These calculated values have been blurred a little, so none is exact

approximate DFT-r2SCAN predicts that interstitial vanadium diffusion in θ-Al2O3 (C2/m) (charge state +3, unpaired electrons: 2) has a ΔE_m ([0 1 0] direction) of 0.69 eV.